Estimates, from a fitted model

ML-estimated room-temperature thermal conductivity [W m⁻¹ K⁻¹]
LaEuO3 (R-3c, rhombohedral) = 3.59
NaIn2CsSe4 (I-42d, tetragonal) = 0.92
Yb0.94Gd0.06Mg2Bi2 = 2.67
Li0.25Ag0.75Br = 0.424
Cd0.34Sr0.66F2 = 2.16
KS3Pb2 = 0.84
Hf3Pb4Se10 = 0.65
Fe3CoF8 = 3.02
MgTb2GeO6 = 3.69
LaAg0.99Pd0.01 = 21.2
AgBiMoS (P4/nmm, tetragonal) = 3.40
Ca3InSb3 = 1.32
AgPt2Fe = 35.9
TlSbRh6S11 = 2.78
Ba2CaSb2 = 1.14
Mo5P1.74B1.26 = 17.9